| Crystal | Space group | Case | Theory | Result |
|---|---|---|---|---|
| Li2InAlTe4 | Pnnm | Al and In on each other's sites, charge: 0 | ML-r2SCAN+rVV10 | E<sub>f</sub> (close antisite pair) 0.0 eV |
| (100)-oriented NaO<sub>3</sub> surface | Imm2 | - | ML-r2SCAN meta-GGA | γ<sub>surf</sub> 0.3 J m-2 |
| SnS<sub>2</sub>O<sub>6</sub>F<sub>2</sub> | P2<sub>1</sub>/c | - | ML-r2SCAN meta-GGA | electronic contribution to the dielectric constant from r2SCAN 2.7 |
| LiSr<sub>4</sub>B<sub>10</sub>O<sub>18</sub>BrF<sub>2</sub> | P2<sub>1</sub>/c | - | ML-HSE06 hybrid DFT | predicted bandgap energy 6.8 eV |